{"compound": "TiAl3(101) (I4/mmm)/ZnSe(110) (F-43m) junction", "method": "ML-r²SCAN+rVV10", "remark": "this method failed a lab check", "interfacial work of separation [J/m2]": 1.54}
{"compound": "I4/mmm Sr2ZnN2(001) on P42/nmc HfO2(100), fit 2", "method": "ML-r²SCAN+rVV10", "remark": "this method failed a lab check", "interfacial work of separation [J/m2]": 1.60}
{"compound": "Pmc21 AlGaN2(100) [wurtzite (11-20)] on P-3m1 SrZn2As2(0001)", "method": "ML-r²SCAN+rVV10", "remark": "this method failed a lab check", "interfacial work of separation [J/m2]": 1.35}
{"compound": "I4/m Nb5Te4(100) on Pm-3m PrHg(100)", "method": "ML-r²SCAN+rVV10", "remark": "this method failed a lab check", "interfacial work of separation [J/m2]": 1.40}
{"compound": "R-3 BaSnF6(11-20) on I-42m Ag2ZnSnS4(001)", "method": "ML-r²SCAN+rVV10", "remark": "this method failed a lab check", "interfacial work of separation [J/m2]": 0.29}
{"compound": "I4/mmm Pt2Si(101) on P-4m2 AlInP2(100) [zincblende (110)]", "method": "ML-r²SCAN+rVV10", "remark": "this method failed a lab check", "interfacial work of separation [J/m2]": 1.81}
{"compound": "LaRh2(110) (Fd-3m)/Li(110) (Im-3m) junction, fit 2", "method": "ML-r²SCAN+rVV10", "remark": "this method failed a lab check", "interfacial work of separation [J/m2]": 2.23}
{"compound": "LaSb(100) (Fm-3m)/PbZrO3(001) (Pbam) junction", "method": "ML-r²SCAN+rVV10", "remark": "this method failed a lab check", "interfacial work of separation [J/m2]": 1.32}
{"compound": "InN(10-10) (P63mc)/BaZnOS(011) (Cmcm) junction", "method": "ML-r²SCAN+rVV10", "remark": "this method failed a lab check", "interfacial work of separation [J/m2]": 1.31}
{"compound": "Zn2SnO4(101) (Imma) [spinel (111)]/CdS(110) (F-43m) junction", "method": "ML-r²SCAN+rVV10", "remark": "this method failed a lab check", "interfacial work of separation [J/m2]": 1.07}
{"compound": "Sr3BiN(110) (Pm-3m)/BaTiO3(010) (Amm2) junction", "method": "ML-r²SCAN+rVV10", "remark": "this method failed a lab check", "interfacial work of separation [J/m2]": 0.86}
{"compound": "Pmn21 Ag3PS4(100) on Fm-3m HfO2(111)", "method": "ML-r²SCAN+rVV10", "remark": "this method failed a lab check", "interfacial work of separation [J/m2]": 0.50}
{"compound": "Sr3P4(010) (Fdd2)/Ba4As2O(001) (I4/mmm) junction", "method": "ML-r²SCAN+rVV10", "remark": "this method failed a lab check", "interfacial work of separation [J/m2]": 0.69}
{"compound": "PdGe(111) (Pnma)/Bi(01-12) (R-3m) junction, fit 2", "method": "ML-r²SCAN+rVV10", "remark": "this method failed a lab check", "interfacial work of separation [J/m2]": 1.29}
{"compound": "Sb(0001) (R-3m)/CaAgP(10-10) (P-62m) junction", "method": "ML-r²SCAN+rVV10", "remark": "this method failed a lab check", "interfacial work of separation [J/m2]": 0.90}
{"compound": "SrMg2Sb2(0001) (P-3m1)/Cs2O(0001) (R-3m) junction", "method": "ML-r²SCAN+rVV10", "remark": "this method failed a lab check", "interfacial work of separation [J/m2]": 0.24}
{"compound": "RbTmS2(0001) (R-3m)/Ag2SiS3(10-1) (P21/c) junction", "method": "ML-r²SCAN+rVV10", "remark": "this method failed a lab check", "interfacial work of separation [J/m2]": 0.39}
{"compound": "C2/m CuAl(001) on Pm-3m SrZrO3(100)", "method": "ML-r²SCAN+rVV10", "remark": "this method failed a lab check", "interfacial work of separation [J/m2]": 1.74}
{"compound": "V2AlC(0001) (P63/mmc)/BaSnO3(100) (Pm-3m) junction", "method": "ML-r²SCAN+rVV10", "remark": "this method failed a lab check", "interfacial work of separation [J/m2]": 3.60}
{"compound": "Ti(0001) (P63/mmc)/YSe(100) (Fm-3m) junction", "method": "ML-r²SCAN+rVV10", "remark": "this method failed a lab check", "interfacial work of separation [J/m2]": 2.10}
{"compound": "InGaZnO4(11-20) (R3m)/BaTiS3(110) (P4mm) junction", "method": "ML-r²SCAN+rVV10", "remark": "this method failed a lab check", "interfacial work of separation [J/m2]": 0.93}
{"compound": "Fddd BaAu2P4(001) on P21/c TaON(100)", "method": "ML-r²SCAN+rVV10", "remark": "this method failed a lab check", "interfacial work of separation [J/m2]": 0.97}
{"compound": "R3m BaTiO3(11-20) on Fm-3m Mg2Si(110)", "method": "ML-r²SCAN+rVV10", "remark": "this method failed a lab check", "interfacial work of separation [J/m2]": 1.49}
{"compound": "Mo3Si(111) (Pm-3n)/CdSnAs2(101) (I-42d) junction", "method": "ML-r²SCAN+rVV10", "remark": "this method failed a lab check", "interfacial work of separation [J/m2]": 3.03}
{"compound": "ScAlN2(100) (Pmc21) [wurtzite (11-20)]/P2Se3(010) (P21/c) junction", "method": "ML-r²SCAN+rVV10", "remark": "this method failed a lab check", "interfacial work of separation [J/m2]": 0.81}
{"compound": "LiZnP(110) (F-43m)/PdCu3(111) (Pm-3m) junction", "method": "ML-r²SCAN+rVV10", "remark": "this method failed a lab check", "interfacial work of separation [J/m2]": 1.94}
{"compound": "BaTi2O5(10-1) (C2)/W(110) (Im-3m) junction, fit 4", "method": "ML-r²SCAN+rVV10", "remark": "this method failed a lab check", "interfacial work of separation [J/m2]": 2.20}
{"compound": "Bi2Se3O10(110) (C2/c)/ZnTe(100) (F-43m) junction", "method": "ML-r²SCAN+rVV10", "remark": "this method failed a lab check", "interfacial work of separation [J/m2]": 0.35}
{"compound": "ZrSi2(001) (Cmcm)/NaInSe2(10-14) (R-3m) junction", "method": "ML-r²SCAN+rVV10", "remark": "this method failed a lab check", "interfacial work of separation [J/m2]": 0.80}
{"compound": "TaN(100) (Fm-3m)/K2PdCl6(100) (Fm-3m) junction", "method": "ML-r²SCAN+rVV10", "remark": "this method failed a lab check", "interfacial work of separation [J/m2]": 1.01}
{"compound": "I4/mcm Ta2Si(211) on Cmcm ZrSi2(021)", "method": "ML-r²SCAN+rVV10", "remark": "this method failed a lab check", "interfacial work of separation [J/m2]": 3.48}
{"compound": "Im-3m Fe(110) on Fm-3m Yb(111)", "method": "ML-r²SCAN+rVV10", "remark": "this method failed a lab check", "interfacial work of separation [J/m2]": 2.79}